To the reader: each result here is what a machine-learned model estimates the named functional would give, not a calculation or measurement. Some random noise has been added.

System: W(110) bonded to rock salt-structured ZrN(001) with H impurities at 3.6e14 cm⁻² in between (remark: not checked against measurements); functional: ML-predicted DFT-r2SCAN; relaxed separation energy per unit area: about 2.17 J m-2.
The ML-predicted r2SCAN+rVV10 prediction for the film-substrate work of separation (including relaxation, with the impurity remaining on the surface where it is more stable) of paratellurite-structured TeO$_2$(101) covered first with 7.0 atoms of Mg per square nanometre and then with Ti(0001) (remark: this method failed a lab check: a work of adhesion's change between two substrates) is about 5.80 J m-2.
ML-predicted DFT-HSE06 puts the pair binding energy (neutral pair from neutral constituents, positive = bound) for a complex of the B self-interstitial and Ta at an interstitial site in hexagonal BN at 3.5 eV.
Checked the ML-predicted DFT-HSE06 attachment energy (one extra neutral interstitial joining a neutral cluster, positive if bound) for a vacant site bordered by one In in substitutional positions in diamond cubic silicon (Fd-3m, cubic) after capturing the F interstitial and got about 2.3 eV.
The table lists the ML-predicted DFT-HSE06 binding energy (positive if they attract) (between neutral defects) for a pair made of fluorine in an interstitial position and arsenic-site selenium in zinc-blende AlAs (No. 216) as 2.3 eV.
